A fitted model's guesses for possibly hypothetical materials (not first-principles results).

ML-r2SCAN meta-GGA run on Li3Cr3TiS8 (space group Cm) finished: effective mass of a hole (m*_h) = 1.5 m_0
ML-r2SCAN meta-GGA run on BiTlS3 (space group P21/m) finished: ion-clamped dielectric constant (r²SCAN) = 10
ML-RPBE run on La2Ni3Ge (02-21) surface (space group No. 166) finished: RPBE adsorption energy of H = -0.6 eV
ML-r2SCAN+U+rVV10 run on TlCaCo2Cl8 (space group No. 2) finished: electron effective mass m* = 21 m_0
an ML model of the study of a defect (r2SCAN, against HSE06's band edges) run on strontium dialuminate (space group No. 15), As(O) defect (remark: further charges may be stable) finished: formation energy of the defect with the Fermi level at mid-gap, under growth conditions that favour it = 3.2 eV
ML-r2SCAN meta-GGA run on V4CoTc7Ge4 (space group Cm), (001) surface finished: surface energy σ = 2.4 J/m^2
an ML model of the study of adsorption in HSE06 (starting from r2SCAN+rVV10's structures) run on SrScNi10 (1 2 2) surface (space group No. 47) finished: ΔE_ads(CO) at the HSE06 level = -2.4 eV
ML-HSE06 hybrid DFT run on Mg2GeBiN (space group No. 123) finished: estimated energy gap = 0.0 eV